Surrogate-model predictions (not calculations)

ML-r²SCAN and r²SCAN+rVV10 run on InAgGeSe4 (I-4) finished: low-frequency dielectric constant = 10.4
ML-r2SCAN run on MgGeN2 (Pna2_1) finished: low-frequency dielectric constant = 8.6
ML-r²SCAN and r²SCAN+rVV10 run on Tl3AsSe3 (P2_13) finished: low-frequency dielectric constant = 25.7
ML-r²SCANh run on Ge3O3N2 (C2/c) finished: low-frequency dielectric constant = 10.9
ML-r²SCAN+U and HSE06 run on Y2CoHfO6 (yttrium cobalt hafnium oxide) (P2_1/c) finished: low-frequency dielectric constant = 20.4
ML-r2SCAN run on NbZnO3F (C2/m) finished: low-frequency dielectric constant = 13.6
ML-r2SCAN run on BaSnV2O8 (C2/m) finished: low-frequency dielectric constant = 10.6
ML-r2SCAN run on Bi2ZnPtO6 (bismuth zinc platinum oxide) (P2_12_12_1) finished: low-frequency dielectric constant = 26.4
ML-r²SCAN and HSE06 run on AgHgBr3 (silver mercury bromide) (C2/m) finished: low-frequency dielectric constant = 10.2
ML-r2SCAN run on LuHoO3 (lutetium holmium oxide) (C2) finished: low-frequency dielectric constant = 13.0
ML-r²SCAN+U and HSE06 run on Na3LiMn4O8 (P21/c) finished: low-frequency dielectric constant = 12.7
ML-r²SCAN+rVV10 and HSE06 run on VF4 (vanadium fluoride) (I4/mmm) finished: low-frequency dielectric constant = 8.2